Estimated by a model fitted to DFT

ML-predicted HSE06 predicts that Ti on Hf's site next to interstitial Cu in monoclinic HfO2 in P21/c has an E_bind for Ti(Hf)[-] + Cu(i)[0] -> (Ti(Hf)-Cu(i))[-] (energy released on pairing) of 0.85 eV.